Estimated by a model fitted to DFT

| Crystal | Space group | Case | Functional | Remark | Result |
|---|---|---|---|---|---|
| zinc-blende GaP | F-43m | F on P's site next to N on P's site | ML-estimated HSE06 | - | pair binding energy ((F_P-N_P)⁰ formed from F_P⁰ + N_P⁰, > 0 is attractive) 0.43 eV |
| rutile GeO2 | - | pair made of sulfur replacing oxygen and silver replacing germanium | estimated HSE06 | shallow levels aren't counted | transition level ε(-2/-3) measured from the VBM 2.46 eV |
| Si | - | pair made of a chromium interstitial defect and a selenium substitutional | ML-predicted HSE06 | - | pair binding energy ((Se_Si-Cr_i)⁺¹ formed from Se_Si⁰ + Cr_i⁺¹, > 0 is attractive) 0.87 eV |
| zinc-blende BN | - | pair made of a hydrogen interstitial defect and a copper interstitial defect | ML-HSE06 | - | pair binding energy ((Cu_i-H_i)⁰ formed from Cu_i⁺¹ + H_i⁻¹, > 0 is attractive) 2.16 eV |
| bixbyite In2O3 | - | pair made of a carbon interstitial defect and molybdenum replacing indium | ML-estimated HSE06 | shallow levels aren't counted | transition level ε(+5/+3) measured from the VBM 0.98 eV |
| α-quartz SiO2 | P3221 | Be on Si's site next to a vacancy of Si | ML-estimated HSE06 | - | pair binding energy ((Be_Si-V_Si)⁻¹ formed from Be_Si⁻¹ + V_Si⁰, > 0 is attractive) 1.82 eV |
| ZnSe | - | interstitial gallium diffusion, triply positive | surrogate HSE06 | - | migration barrier 1.3 eV |
| AlN | - | pair made of a sodium interstitial defect and germanium replacing aluminum | ML-estimated HSE06 | - | pair binding energy ((Ge_Al-Na_i)⁺² formed from Ge_Al⁺¹ + Na_i⁺¹, > 0 is attractive) -0.54 eV |